ML-r2SCAN+rVV10 predicts that monoclinic MnIrTe4 [No. 12] has a cohesive energy with spin-orbit coupling of 3.54 eV/atom. ML-r2SCAN meta-GGA gives rhombohedral Ba8PdAu4 [No. 166] a cohesive energy with spin-orbit coupling of 3.22 eV/atom. ML-r2SCAN+rVV10 predicts that trigonal Cr3SIBr6 [No. 156] has a cohesive energy with spin-orbit coupling of 3.13 eV/atom. ML-r2SCAN meta-GGA gives rhombohedral Y2Pt2Ga [No. 166] a cohesive energy with spin-orbit coupling of 5.39 eV/atom. ML-r2SCAN meta-GGA gives HfRu2IrB [P4/mmm] a cohesive energy with spin-orbit coupling of 6.81 eV/atom. ML-r2SCAN meta-GGA predicts that tetragonal Ti2Pd3Zn [No. 123] has a cohesive energy with spin-orbit coupling of 4.47 eV/atom. ML-r2SCAN meta-GGA predicts that Na2PbMgF6 [Fm-3m] has a cohesive energy with spin-orbit coupling of 4.09 eV/atom. ML-r2SCAN meta-GGA predicts that AlPd8Sn2 [Immm] has a cohesive energy with spin-orbit coupling of 4.39 eV/atom. ML-r2SCAN+rVV10 predicts that monoclinic Au5Mg2Te7 [No. 5] has a cohesive energy with spin-orbit coupling of 3.01 eV/atom. ML-r2SCAN meta-GGA predicts that rhombohedral SrZnGeRhAu [No. 160] has a cohesive energy with spin-orbit coupling of 3.71 eV/atom. ML-r2SCAN+rVV10 predicts that orthorhombic Sr2TaAs3 [No. 63] has a cohesive energy with spin-orbit coupling of 4.51 eV/atom. ML-r2SCAN meta-GGA gives orthorhombic Ti4In3Ni3Rh8 [No. 20] a cohesive energy with spin-orbit coupling of 5.14 eV/atom. ML-r2SCAN meta-GGA predicts that tetragonal Zr3Al6Zn2Ag9Ge6 [No. 129] has a cohesive energy with spin-orbit coupling of 3.63 eV/atom. ML-r2SCAN meta-GGA predicts that monoclinic CsCuBeF6 [No. 5] has a cohesive energy with spin-orbit coupling of 4.13 eV/atom. ML-r2SCAN+rVV10 gives trigonal ScGaBr6O18 [No. 150] a cohesive energy with spin-orbit coupling of 2.99 eV/atom. ML-r2SCAN meta-GGA predicts that Hf2SAs [R3m] has a cohesive energy with spin-orbit coupling of 5.71 eV/atom. ML-r2SCAN meta-GGA predicts that orthorhombic HfCoCu [No. 63] has a cohesive energy with spin-orbit coupling of 5.07 eV/atom. ML-r2SCAN+rVV10 predicts that rhombohedral RbOsBr6 [No. 166] has a cohesive energy with spin-orbit coupling of 2.79 eV/atom. ML-r2SCAN meta-GGA gives hexagonal Y3IrGa3Sn2 [No. 189] a cohesive energy with spin-orbit coupling of 4.42 eV/atom. ML-r2SCAN+rVV10 predicts that monoclinic AgGe3Te4 [No. 6] has a cohesive energy with spin-orbit coupling of 2.99 eV/atom. ML-r2SCAN+rVV10 predicts that monoclinic RbP2 [No. 12] has a cohesive energy with spin-orbit coupling of 3.07 eV/atom. ML-r2SCAN meta-GGA gives tetragonal MgZr2Mn9 [No. 123] a cohesive energy with spin-orbit coupling of 3.55 eV/atom. ML-r2SCAN+rVV10 predicts that tetragonal La2CoCSb [No. 123] has a cohesive energy with spin-orbit coupling of 5.40 eV/atom. ML-r2SCAN meta-GGA gives orthorhombic IrGe3 [No. 63] a cohesive energy with spin-orbit coupling of 4.56 eV/atom.